These calculated values have been blurred a little, so none is exact

crystal, space group, case, theory, remark, result
wurtzite AlN, P63mc, Ca on Al's site next to Ca on Al's site, approximate HSE06, -, binding energy (positive if they attract) (Ca_Al(-1) + Ca_Al(-1) → Ca_Al–Ca_Al(-2)) -0.31 eV
β-SiC, -, pair made of antisite C on the Si sublattice and Al incorporated on the Si sublattice, approximate HSE06, Al_Si(0) may not be converged, binding energy (positive if they attract) (Al_Si(0) + C_Si(0) → Al_Si–C_Si(0)) -0.11 eV
CdTe, -, pair made of Cl incorporated on the Te sublattice and As incorporated on the Te sublattice, approximate HSE06, the host may rearrange around As_Te–Cl_Te(+2); the host may rearrange around As_Te(+1), binding energy (positive if they attract) (Fermi level at the valence band's top) 0.19 eV
beta-Ga2O3, -, pair made of N incorporated on the O sublattice and Be incorporated on the Ga sublattice, approximate HSE06, Be_Ga–N_O(+2) has rearranged away from the named sites; the host may rearrange around Be_Ga–N_O(+2), binding energy (positive if they attract) (Be_Ga(0) + N_O(+2) → Be_Ga–N_O(+2)) 1.43 eV
monoclinic HfO2, -, pair made of F at an interstitial site and Sc incorporated on the Hf sublattice, approximate HSE06, Sc_Hf–F_i can rearrange into a lower defect; F_i can rearrange into a lower defect, binding energy (positive if they attract) (Sc_Hf(-1) + F_i(-1) → Sc_Hf–F_i(-2)) 0.26 eV
cubic In2O3, -, pair made of Zn incorporated on the In sublattice and Zn incorporated on the In sublattice, approximate HSE06, the host may rearrange around Zn_In–Zn_In(+2); the host may rearrange around Zn_In(+1), binding energy (positive if they attract) (Fermi level at the host's own trapped hole's level) 0.69 eV
rhombohedral LaAlO3, "R-3c, no. 167", pair made of Sr incorporated on the La sublattice and N incorporated on the O sublattice, approximate HSE06, -, binding energy (positive if they attract) (N_O(+4) + Sr_La(-1) → N_O–Sr_La(+3)) 0.53 eV
cubic Y2O3, -, pair made of a vacancy on the Y sublattice and F incorporated on the O sublattice, approximate HSE06, -, binding energy (positive if they attract) (Fermi level at mid-gap) 0.96 eV
InP, -, pair made of Zn incorporated on the In sublattice and C incorporated on the P sublattice, approximate HSE06, -, binding energy (positive if they attract) (between neutral defects) -0.09 eV
GaP, -, pair made of Si incorporated on the Ga sublattice and Si incorporated on the Ga sublattice, approximate HSE06, -, binding energy (positive if they attract) (Si_Ga(+1) + Si_Ga(+1) + 2 e⁻ → Si_Ga–Si_Ga(0)) 0.08 eV
cubic diamond (C), -, pair made of H at an interstitial site and a substitutional N dopant, approximate HSE06, -, binding energy (positive if they attract) (N_C(0) + H_i(0) → N_C–H_i(0)) 4.17 eV
GaN, -, pair made of S incorporated on the N sublattice and As incorporated on the N sublattice, approximate HSE06, -, binding energy (positive if they attract) (As_N(+1) + S_N(+1) → As_N–S_N(+2)) -0.11 eV